{"formula": "CdTe", "sg": "#186", "case": "Cdᵢ defect", "xc": "ML-r2SCAN+rVV10 with HSE06 band edges", "remark": "further charges may be stable", "charge-state transition level (0/1+) referenced to the VBM [eV]": 1.25}
{"formula": "FeZn₄Al₃TeN₄O₃", "sg": "#26", "case": "F_O defect", "xc": "ML-DD-RSH-CAM", "remark": "further charges may be stable", "charge-state transition level (0/1+) referenced to the VBM [eV]": 2.34}
{"formula": "Ra2MgAs2", "sg": "Cmc21", "case": "Fe on Mg's site", "xc": "ML-hybrid DFT (HSE06)", "remark": "further charges may be stable", "charge-state transition level (0/1+) referenced to the VBM [eV]": 0.29}
{"formula": "BTaO4", "sg": "Pbcn", "case": "B vacancy", "xc": "ML-hybrid DFT (HSE06)", "remark": "further charges may be stable", "charge-state transition level (0/1+) referenced to the VBM [eV]": 1.43}
{"formula": "HgCdO2", "sg": "R-3m", "case": "C on O's site", "xc": "ML-hybrid DFT (HSE06)", "remark": "further charges may be stable", "charge-state transition level (0/1+) referenced to the VBM [eV]": 1.34}
{"formula": "Fe₂RbS₃", "sg": "#63", "case": "F_S defect", "xc": "ML-hybrid DFT (HSE06)", "remark": "further charges may be stable", "charge-state transition level (0/1+) referenced to the VBM [eV]": 1.45}
{"formula": "Zr₃Sr₄O₁₀", "sg": "#139", "case": "V_O defect", "xc": "ML-r2SCAN with HSE06 band edges", "remark": "further charges may be stable", "charge-state transition level (0/1+) referenced to the VBM [eV]": 4.37}
{"formula": "Ga2Se3", "sg": "Cc", "case": "interstitial Ga", "xc": "ML-hybrid DFT (HSE06)", "remark": "further charges may be stable", "charge-state transition level (0/1+) referenced to the VBM [eV]": 1.95}
{"formula": "TiHfO4", "sg": "Cm", "case": "Ti vacancy", "xc": "ML-r2SCAN with HSE06 band edges", "remark": "further charges may be stable", "charge-state transition level (0/1+) referenced to the VBM [eV]": 1.16}
{"formula": "AgBaTeF", "sg": "#129", "case": "substitutional vanadium impurity at the Ag site", "xc": "ML-hybrid DFT (HSE06)", "remark": "further charges may be stable", "charge-state transition level (0/1+) referenced to the VBM [eV]": 1.34}
{"formula": "Sb₂PdSe₆", "sg": "#198", "case": "N_Se defect", "xc": "ML-hybrid DFT (HSE06)", "remark": "further charges may be stable", "charge-state transition level (0/1+) referenced to the VBM [eV]": 0.20}
{"formula": "Ca2LaNbO6", "sg": "Pc", "case": "Sn on Nb's site", "xc": "ML-hybrid DFT (HSE06)", "remark": "further charges may be stable", "charge-state transition level (0/1+) referenced to the VBM [eV]": 0.58}
{"formula": "BN", "sg": "F-43m", "case": "interstitial H", "xc": "ML-r2SCAN with HSE06 band edges", "remark": "further charges may be stable", "charge-state transition level (0/1+) referenced to the VBM [eV]": 3.84}
{"formula": "Al₄C₃", "sg": "#166", "case": "Si_Al defect", "xc": "ML-r2SCAN with HSE06 band edges", "remark": "further charges may be stable", "charge-state transition level (0/1+) referenced to the VBM [eV]": 2.19}
{"formula": "AgIn5S8", "sg": "F-43m", "case": "Sr on Ag's site", "xc": "ML-hybrid DFT (HSE06)", "remark": "further charges may be stable", "charge-state transition level (0/1+) referenced to the VBM [eV]": 0.90}
{"formula": "Na₂KBO₃", "sg": "#59", "case": "F_O defect", "xc": "ML-r2SCAN with HSE06 band edges", "remark": "further charges may be stable", "charge-state transition level (0/1+) referenced to the VBM [eV]": 4.03}
{"formula": "ZnAl10O16", "sg": "R3m", "case": "Al on Zn's site", "xc": "ML-hybrid DFT (HSE06)", "remark": "further charges may be stable", "charge-state transition level (0/1+) referenced to the VBM [eV]": 6.50}
{"formula": "NbSeCl₃", "sg": "#13", "case": "O_Cl defect", "xc": "ML-hybrid DFT (HSE06)", "remark": "further charges may be stable", "charge-state transition level (0/1+) referenced to the VBM [eV]": 0.20}
{"formula": "GeTe", "sg": "R3m", "case": "I on Te's site", "xc": "ML-r2SCAN+rVV10 with HSE06 band edges", "remark": "further charges may be stable", "charge-state transition level (0/1+) referenced to the VBM [eV]": 0.72}
{"formula": "Ca2HgPtSe2S2", "sg": "C2", "case": "Pt vacancy", "xc": "ML-r2SCAN with HSE06 band edges", "remark": "further charges may be stable", "charge-state transition level (0/1+) referenced to the VBM [eV]": 0.45}
{"formula": "MgCdTe2", "sg": "R3m", "case": "Fe on Cd's site", "xc": "ML-hybrid DFT (HSE06)", "remark": "further charges may be stable", "charge-state transition level (0/1+) referenced to the VBM [eV]": 0.17}
{"formula": "SrSc2O4", "sg": "Cmcm", "case": "C on O's site", "xc": "ML-r2SCAN with HSE06 band edges", "remark": "further charges may be stable", "charge-state transition level (0/1+) referenced to the VBM [eV]": 2.44}
{"formula": "chalcopyrite AlLiTe₂", "case": "Te_Al defect", "xc": "ML-hybrid DFT (HSE06)", "remark": "further charges may be stable", "charge-state transition level (0/1+) referenced to the VBM [eV]": 1.06}
{"formula": "MnSn₂O₆", "sg": "#136", "case": "Mnᵢ defect", "xc": "ML-r2SCAN with HSE06 band edges", "remark": "further charges may be stable", "charge-state transition level (0/1+) referenced to the VBM [eV]": 2.46}